The ML-estimated band gap of Ca3In2P4 has a value of 1.35 eV.
The ML-estimated band gap of Sn0.7Al0.3O2 has a value of 4.58 eV.
The ML-estimated band gap of Ag2SCO6 has a value of 4.23 eV.
The ML-estimated band gap of CsHg5F11 has a value of 3.89 eV.
The ML-estimated band gap of KZn4In5I12 has a value of 2.44 eV.
The ML-estimated band gap of GdAlZn3Se3S3 has a value of 2.43 eV.
The ML-estimated band gap of Sb8Br2S11 has a value of 1.94 eV.
The ML-estimated band gap of Sn0.61TePb0.39 has a value of 0.52 eV.